## Hg(BrO3)(OH) (P2_1/c)
ML-r²SCAN + spin-orbit coupling results
r²SCAN bandgap including SOC: 2.92 eV

## C26H38N6Au2 (P-1)
ML-r²SCAN + spin-orbit coupling results
r²SCAN bandgap including SOC: 3.14 eV

## Cs3Ca2F7 (I4/mmm)
ML-r²SCAN + spin-orbit coupling results
r²SCAN bandgap including SOC: 7.17 eV

## lead(IV) chloride (PbCl4) (I4/mmm)
ML-r²SCAN + spin-orbit coupling results
r²SCAN bandgap including SOC: 1.54 eV

## Sr5Se3O14 (Cmce)
ML-r²SCAN + spin-orbit coupling results
r²SCAN bandgap including SOC: 3.16 eV

## PAgO3 (R-3)
ML-r²SCAN + spin-orbit coupling results
r²SCAN bandgap including SOC: 2.31 eV

## Be5NbN5 (Pbcm)
ML-r²SCAN + spin-orbit coupling results
r²SCAN bandgap including SOC: 2.23 eV

## HgTi(VO4)2 (C2/m)
ML-r²SCAN + spin-orbit coupling results
r²SCAN bandgap including SOC: 2.42 eV

## ThNp3O8 (I-4)
ML-r²SCAN + spin-orbit coupling results
r²SCAN bandgap including SOC: 1.02 eV

## Pb15Se4S8Cl6 (C2/m)
ML-r²SCAN + spin-orbit coupling results
r²SCAN bandgap including SOC: 0.82 eV

## Li6MnI8 (Fm-3m)
ML-r²SCAN + spin-orbit coupling results
r²SCAN bandgap including SOC: 3.17 eV

## C16H14Cl2O3 (P2_1)
ML-r²SCAN + spin-orbit coupling results
r²SCAN bandgap including SOC: 3.20 eV